Machine-learning estimates, not calculations

film of SrSn(001) [Cmcm] on ZrPtGe(101) [Pnma]; ML-estimated r²SCAN+rVV10; work of separation: 1.75 J/m²
Cmcm HfSi2(010) on Fm-3m Ag(110); ML-estimated r²SCAN+rVV10; work of separation: 2.12 J/m²
film of MoP(10-10) [P-6m2] on MgF2(100) [P42/mnm]; ML-estimated r²SCAN+rVV10 (remark: this method failed a lab check: work of separation); work of separation: 0.27 J/m²
film of NdSb(100) [Fm-3m] on Ni3Si(100) [Pm-3m]; ML-estimated r²SCAN+rVV10; work of separation: 2.66 J/m²
Pnma CaH2(001) on Fddd Ag2SO4(001); ML-estimated r²SCAN+rVV10; work of separation: 1.41 J/m²
film of AlF3(01-12) [R-3c] on TeO3(01-12) [R-3c]; ML-estimated r²SCAN+rVV10; work of separation: 2.46 J/m²
film of Co(0001) [P63/mmc] on YB6(111) [Pm-3m]; ML-estimated r²SCAN+rVV10; work of separation: 3.05 J/m²
film of Hf2Te(001) [C2/m] on Y2BiO2(001) [I4/mmm]; ML-estimated r²SCAN+rVV10; work of separation: 1.51 J/m²